Approximate values: calculated results with some random noise added.

In approximate r2SCAN (VASP, on a learned potential's structure, cutoff ev: 450, mesh ang: 32, semicore: True), the segregation energy per defect associated with a Σ3(111) twin boundary in molybdenum with sulfur atoms occupying interstitial positions 1 and 3 is about -2.0 eV.
This section concerns the Si-doped Cu Σ11(113) GB (tight substitutional site), whose segregation energy per defect in approximate r2SCAN (Ansatz, relaxing) is about 0.50 eV.
For a Σ13(510) grain boundary in molybdenum with one carbon atom occupying interstice 1 and another replacing the host atom at the compressed site, approximate r2SCAN (Ansatz, on a learned potential's structure, coarse mesh) gives the segregation energy per defect as -1.54 eV.
At the approximate DFT-r2SCAN level, the segregation energy per defect for a Σ11(113) grain boundary in Ir with P in hole 1 and H for its tight atom is -0.7 eV.
The entry for Ru GB (11-21) with interstitial impurities (O at site 1, C at site 3) records the approximate DFT-r2SCAN segregation energy per defect as -0.24 eV.
The segregation energy per defect that approximate DFT-r2SCAN assigns to a Σ17(410) grain boundary in Rh with N in hole 1 and O in hole 3 and its roomy atom taken out and N for its tight atom is -1.46 eV.
